Properties predicted by machine learning (not simulated directly)

When C$_{16}$H$_{12}$CdN$_{2}$O$_{8}$ (space group P2/c, No. 13) is calculated with ML-r2SCAN with spin–orbit coupling, the conduction band spin-splitting energy is 0.0 meV. When Li2SnTeO6 (space group Fm-3m) is calculated with ML-r2SCAN with spin–orbit coupling, the conduction band spin-splitting energy is 0.0 meV. When Rb7TaAs4 (space group Pmn21) is calculated with ML-r2SCAN with spin–orbit coupling, the conduction band spin-splitting energy is 0.4 meV. We ran ML-r2SCAN with spin–orbit coupling on MgCs$_{2}$I$_{4}$ (space group Pnma, No. 62) and found that its conduction band spin-splitting energy is 0.0 meV. When Cr$_{4}$GaLiSe$_{8}$ (space group F-43m, No. 216) is calculated with ML-r2SCAN with spin–orbit coupling, the conduction band spin-splitting energy is 0.0 meV. We ran ML-r2SCAN with spin–orbit coupling on Th$_{2}$SeS$_{3}$Cl$_{4}$ (space group P-42$_{1}$m, No. 113) and found that its conduction band spin-splitting energy is 0.1 meV. We ran ML-r2SCAN with spin–orbit coupling on C$_{14}$H$_{11}$BrF$_{3}$N (space group P-1, No. 2) and found that its conduction band spin-splitting energy is 0.0 meV. When GaTa(PO4)2(SO4) (space group Cc) is calculated with ML-r2SCAN with spin–orbit coupling, the conduction band spin-splitting energy is 5.9 meV. We ran ML-r2SCAN with spin–orbit coupling on MgCa$_{2}$Ge$_{2}$S$_{7}$ (space group P1, No. 1) and found that its conduction band spin-splitting energy is 0.2 meV. We ran ML-r2SCAN with spin–orbit coupling on HfSrAs$_{3}$F$_{15}$ (space group P2/c, No. 13) and found that its conduction band spin-splitting energy is 0.0 meV. When AgSrBiCl6 (space group P-31c) is calculated with ML-r2SCAN with spin–orbit coupling, the conduction band spin-splitting energy is 0.0 meV. We ran ML-r2SCAN with spin–orbit coupling on CsRbNa2Sb2O5 (space group Cm) and found that its conduction band spin-splitting energy is 10.3 meV.